According to ML-r²SCAN+rVV10, a-Si0.54B0.25Ge0.21O1.88 (remark: a learned potential made the glass) has a dens. of 2.46 g/cm3. At the ML-r2SCAN level, P0.36Fe0.29Al0.19Co0.16 metallic glass (remark: a learned potential made the glass) shows a dens. of 5.58 g/cm3. According to ML-r²SCAN+rVV10, amorphous aluminum silicon oxynitride (Al0.82Si0.18O0.667N0.615) (remark: a learned potential made the glass) has a dens. of 3.08 g/cm3. At the ML-r²SCAN+rVV10 level, amorphous Sb67Hf23Sn10 oxide (remark: a learned potential made the glass) shows a dens. of 6.54 g/cm3.